# Neural-network predictions for known or invented materials (not first-principles results)

[ML-r2SCAN+rVV10 with HSE06 band edges] orthorhombic NbB(001)/monoclinic Bi2Se3O10(110) interface (remark: this method failed a lab check): Schottky barrier Φ_n = 1.49 eV
[ML-r²SCAN] Ga2Ge in Cmce: predicted band gap = 0.00 eV
[ML-r2SCAN+rVV10] Fm-3m Na2O(110) on Cc Cu2GeSe3(010) (remark: this method failed a lab check): work of separation = 1.41 J/m^2
[ML-r2SCAN on a learned potential's paths] Nb3Ir21N8 in Ama2, N migration by the vacancy mechanism, path: the easiest: migration energy = 2.68 eV
[ML-r²SCAN] AlErGe in Cmcm: resistivity ρ at 300 K = 17.5 μΩ-cm
[ML-r2SCAN with HSE06 band edges] Ti5Si3/GaN(000-1) Schottky contact (remark: this method failed a lab check): Schottky barrier Φ_n = 0.80 eV
[an ML model of a learned potential] a-Ge8La6Se86: mass density (ρ) = 4.26 g/cm³
[ML-r2SCAN+rVV10] GaAsS3 (001) surface in Pnma, from the bulk band edges: ionization energy = 5.98 eV
[ML-r²SCAN] La2Ni3Fe in R-3m, (10-11) surface: surface formation energy = 1.04 J/m^2
[an ML model of the study of adsorption in HSE06 (starting from r2SCAN+rVV10's structures)] Cr4WO12 in C2/c, (10-1) surface: ΔE_H* (HSE06) = -1.33 eV
[ML-r2SCAN+rVV10 with HSE06 band edges] monoclinic CuNbO3(021) covered by tetragonal AgAuF4(112): barrier height for holes going from AgAuF4 to CuNbO3 = -0.95 eV
[ML-r²SCAN] Zn6Mg4Sr3Ba2 in P-43m: ħω_p = 2.85 eV